1. Ca₁₈As₉PN₂ (space group P4̄m2), temperature: 300: ML-r²SCAN+rVV10 average lattice thermal conductivity κL at room temperature without isotope scattering (Boltzmann transport equation, r2SCAN) 1.50 W/m·K
2. Y₂Bi₂Te₃PIrSe₄ (space group R3m), at 300 kelvin: ML-r²SCAN+rVV10 isotope-pure lattice thermal conductivity (LTC) 1.88 W/m·K
3. Au₃Cu₂IO₉ (space group P2₁), at 300 kelvin: ML-r²SCAN+U isotope-pure lattice thermal conductivity (LTC) 4.1 W/m·K
4. Al₇GaSb₈ (space group P3m1): ML-r²SCAN+rVV10 average lattice thermal conductivity κL at room temperature without isotope scattering (Boltzmann transport equation, r2SCAN) 40 W/m·K
5. AlGeTe (space group P3̄m1), at 300 kelvin: ML-r²SCAN isotope-pure lattice thermal conductivity (LTC) 19.7 W/m·K
6. Cu2HgGeTe2S2 (space group C2): ML-r²SCAN+rVV10 average lattice thermal conductivity κL at room temperature without isotope scattering (Boltzmann transport equation, r2SCAN) 1.53 W/m·K
7. copper metavanadate (space group C2/m), at 300 kelvin: ML-r²SCAN isotope-pure lattice thermal conductivity (LTC) 4.9 W/m·K
8. SrAgP (space group P1): ML-r²SCAN average lattice thermal conductivity κL at room temperature without isotope scattering (Boltzmann transport equation, r2SCAN) 1.75 W/m·K